Properties predicted by machine learning for possibly hypothetical materials (not simulated directly).

formula & symmetry & case & method & remark & transition level above valence band (+1/0) [eV] \\
\hline
corundum-type In₂S₃ & - & Ce_In defect & ML-r²SCAN with HSE06 band edges & further charges may be stable & 0.96 \\
Cu₂ZnSiTe₄ & I4̄2m & Ni_Cu defect & ML-r²SCAN+rVV10 with HSE06 band edges & further charges may be stable & 0.19 \\
TlPaS₃ & R3̄ & Pa_S defect & ML-HSE06 hybrid DFT & further charges may be stable & 1.60 \\
Ba2ZrTiO6 & P4mm & interstitial H & ML-HSE06 hybrid DFT & further charges may be stable & 3.56 \\
Ni₂ZrO₄ & Pbam & V_O defect & ML-HSE06 hybrid DFT & further charges may be stable & 2.34 \\
Ba3Si2As4 & C2/c & Te on As's site & ML-HSE06 hybrid DFT & further charges may be stable & 1.33 \\
HoS₃ & P1̄ & F_S defect & ML-r²SCAN+rVV10 with HSE06 band edges & further charges may be stable; 4f levels left out & 0.68 \\
CaMg₂N₂ & P3̄m1 & Bi_N defect & ML-HSE06 hybrid DFT & further charges may be stable & 1.07 \\
La₄C₃ & R3̄m & Cᵢ defect & ML-r²SCAN with HSE06 band edges & further charges may be stable & 0.62 \\
Ta₂O₅ & P4₁2₁2 & Mo_Ta defect & ML-r²SCAN with HSE06 band edges & further charges may be stable & 3.04 \\
AlVO₄ & I4₁/amd & Te_O defect & ML-HSE06 hybrid DFT & further charges may be stable & 2.75 \\
C18H32CdN6O8 & C2 & F on O's site & ML-HSE06 hybrid DFT & further charges may be stable & 3.42 \\
Sr₂Si & Pnma & Hᵢ defect & ML-r²SCAN with HSE06 band edges & further charges may be stable & 0.58 \\
PbVO4 & Pnnm & interstitial V & ML-r²SCAN with HSE06 band edges & further charges may be stable & 2.05 \\
C12H8CdN8 & C2/c & N vacancy & ML-DD-RSH-CAM & further charges may be stable & 3.76 \\
GaTaO₄ & C2/m & Taᵢ defect & ML-HSE06 hybrid DFT & further charges may be stable & 4.52 \\
Ba₂ZrSiAs₂O₁₁ & P2₁ & Ta_Zr defect & ML-HSE06 hybrid DFT & further charges may be stable & 4.35 \\
InAl₂As₃ & Cc & Ge_In defect & ML-HSE06 hybrid DFT & further charges may be stable & 1.75 \\
LuCaS₂(S₂) & Cm & Cl_S defect & ML-r²SCAN with HSE06 band edges & further charges may be stable & 0.86 \\
Cs2PbSn & C2/c & Pt on Cs's site & ML-DD-RSH-CAM & further charges may be stable & 0.55 \\
ZnMg₃SiN₄ & I4₁/a & V_N defect & ML-r²SCAN with HSE06 band edges & further charges may be stable & 3.17 \\
PbCO₃ & Pnma & Bi_Pb defect & ML-r²SCAN with HSE06 band edges & further charges may be stable & 3.54 \\
CdMg3S4 & P-43m & Li on Mg's site & ML-r²SCAN with HSE06 band edges & further charges may be stable & 0.63 \\
La2BiNiO6 & P-1 & Tm on Ni's site & ML-r²SCAN with HSE06 band edges & further charges may be stable; 4f levels left out & 1.28 \\